Estimates from a network trained on simulations for known or invented materials (not simulated directly).

- β-Al0.75In0.5Ga0.75O3/β-AlIn0.25Ga0.75O3 interface, coherently strained to (−201)-oriented β-Al0.5Ga1.5O3: an ML model of a dielectric-dependent hybrid with spin–orbit coupling (remark: this method failed a lab check) VBO (β-Al0.75In0.5Ga0.75O3 relative to β-AlIn0.25Ga0.75O3) 0.38 eV
- AgNbO3/Sr0.5Ca0.5TiO3 on SrTiO3(001): an ML model of a dielectric-dependent hybrid with spin–orbit coupling (remark: this method failed a lab check) VBO (AgNbO3 relative to Sr0.5Ca0.5TiO3) 0.72 eV
- Na0.5Ag0.5NbO3/LaAl0.5Sc0.5O3 interface, coherently strained to (001)-oriented La0.5Y0.5Ga0.25Sc0.75O3: an ML model of a dielectric-dependent hybrid with spin–orbit coupling (remark: this method failed a lab check) VBO (Na0.5Ag0.5NbO3 relative to LaAl0.5Sc0.5O3) 0.74 eV
- SrHfO3/CaSnO3 interface, coherently strained to (001)-oriented BaSnO3: an ML model of a dielectric-dependent hybrid with spin–orbit coupling (remark: this method failed a lab check) VBO (SrHfO3 relative to CaSnO3) 0.15 eV
- β-Ga2O3/β-LuIn0.25Ga0.75O3 on β-Al1.25In0.5Ga0.25O3(−201): an ML model of a dielectric-dependent hybrid with spin–orbit coupling (remark: this method failed a lab check) VBO (β-Ga2O3 relative to β-LuIn0.25Ga0.75O3) -0.46 eV
- LaAl0.25Y0.75O3/AgNbO3 interface, coherently strained to (001)-oriented NdScO3: an ML model of a dielectric-dependent hybrid with spin–orbit coupling (remark: this method failed a lab check) VBO (LaAl0.25Y0.75O3 relative to AgNbO3) -0.87 eV
- Ba0.5Sr0.5Hf0.25Sn0.75O3/NaTa0.5Sb0.5O3 interface, coherently strained to (001)-oriented K0.5Ag0.5TaO3: an ML model of a dielectric-dependent hybrid with spin–orbit coupling (remark: this method failed a lab check) VBO (Ba0.5Sr0.5Hf0.25Sn0.75O3 relative to NaTa0.5Sb0.5O3) -0.04 eV
- PbTiO3/BaTiO3 interface, coherently strained to (001)-oriented PbSn0.5Ti0.5O3: an ML model of a dielectric-dependent hybrid with spin–orbit coupling (remark: this method failed a lab check) VBO (PbTiO3 relative to BaTiO3) 0.82 eV
- β-Al0.25Ga1.75O3/β-Al0.25In0.5Ga1.25O3 on β-Al0.25Ga1.75O3(−201): an ML model of a dielectric-dependent hybrid with spin–orbit coupling (remark: this method failed a lab check) VBO (β-Al0.25Ga1.75O3 relative to β-Al0.25In0.5Ga1.25O3) -0.40 eV
- β-Al0.25In0.25Ga1.5O3/β-(Al0.25Ga0.75)2O3 interface, coherently strained to (001)-oriented β-Al0.75Ga1.25O3: an ML model of a dielectric-dependent hybrid with spin–orbit coupling (remark: this method failed a lab check) VBO (β-Al0.25In0.25Ga1.5O3 relative to β-Al0.5Ga1.5O3) 0.04 eV
- KNbO3/PbHf0.5Ti0.5O3 interface, coherently strained to (001)-oriented LaScO3: an ML model of a dielectric-dependent hybrid with spin–orbit coupling (remark: this method failed a lab check) VBO (KNbO3 relative to PbHf0.5Ti0.5O3) -0.69 eV
- KTaO3/NaTaS3 interface, coherently strained to (001)-oriented SrTiO3: an ML model of a dielectric-dependent hybrid with spin–orbit coupling (remark: this method failed a lab check) VBO (KTaO3 relative to NaTaS3) -0.17 eV
- LaScO3/PbZr0.25Sn0.75O3 interface, coherently strained to (001)-oriented PbZrO3: an ML model of a dielectric-dependent hybrid with spin–orbit coupling (remark: this method failed a lab check) VBO (LaScO3 relative to PbZr0.25Sn0.75O3) -0.57 eV
- NaTaO3/LaGa0.25Sc0.75O3 on NdScO3(001): an ML model of a dielectric-dependent hybrid with spin–orbit coupling (remark: this method failed a lab check) VBO (NaTaO3 relative to LaGa0.25Sc0.75O3) -0.02 eV
- YLuO3/LaScO3 interface, coherently strained to (001)-oriented SrTiO3: an ML model of a dielectric-dependent hybrid with spin–orbit coupling (remark: this method failed a lab check) VBO (YLuO3 relative to LaScO3) 0.40 eV
- β-Al1.25In0.25Ga0.5O3/β-AlIn0.25Ga0.75O3 interface, coherently strained to (010)-oriented β-Ga2O3: an ML model of a dielectric-dependent hybrid with spin–orbit coupling (remark: this method failed a lab check) VBO (β-Al1.25In0.25Ga0.5O3 relative to β-AlIn0.25Ga0.75O3) -0.06 eV